Machine-learning estimates for known or invented materials

We ran ML-r2SCAN+rVV10 on As3 Bi5 Eu1 In7 Th2 [Immm, orthorhombic] and found that its B0 is 54 GPa.
We ran ML-r2SCAN+U on Au1 B2 Cu2 O8 V1 [P2₁, monoclinic] and found that its B0 is 73 GPa.
When Cu1 La2 Mg4 Pd1 [Amm2, orthorhombic] is calculated with ML-r2SCAN meta-GGA, the B0 is 52 GPa.
When SrMg3SnN4 [Cm] is calculated with ML-r2SCAN meta-GGA, the B0 is 112 GPa.
When ZrF [P42/mmc] is calculated with ML-r2SCAN meta-GGA, the B0 is 115 GPa.
When K1 Mn2 Sb4 [P2/m, monoclinic] is calculated with ML-r2SCAN meta-GGA, the B0 is 23.1 GPa.
We ran ML-r2SCAN meta-GGA on Ca10 Pd10 Si2 Sn3 [Fdd2, orthorhombic] and found that its B0 is 65 GPa.
We ran ML-r2SCAN meta-GGA on Zr6CoZn5 [Immm] and found that its B0 is 116 GPa.